amorphous Nb₂O₅-doped HfO₂ (9.3 mol% Nb₂O₅) was studied in ML-r²SCAN+rVV10 (remark: a learned potential made the glass), where its formation energy per atom (E_form) equals -3.58 eV per atom.
triclinic K₁₅Li₁₀In₅Se₁₂S₈ (P1) was studied in ML-r²SCAN+rVV10, where its effective mass of electrons equals 0.38 m_0.